Estimated by a model fitted to DFT

1. 4H-SiC in P63mc, defect pair of silicon-site gallium and silicon-site sodium: ML-estimated HSE06 (remark: shallow levels aren't counted) (0/+) charge transition level above the VBM 0.14 eV
2. monoclinic HfO2 in P21/c, defect pair of hafnium-site silver and hafnium-site yttrium: ML-HSE06 pair binding energy for Ag_Hf^{0} + Y_Hf^{-} -> (Ag_Hf-Y_Hf)^{-} (energy cost of separating the pair) 0.5 eV
3. wurtzite GaN in P63mc, defect pair of gallium-site tin and gallium-site tungsten: estimated HSE06 pair binding energy for Sn_Ga^{+} + W_Ga^{+} -> (Sn_Ga-W_Ga)^{2+} (energy cost of separating the pair) -0.35 eV
4. beta-Ga2O3 in C2/m, Be on Ga's site next to interstitial N: surrogate HSE06 pair binding energy for neutral defects (energy cost of separating the pair) 2.38 eV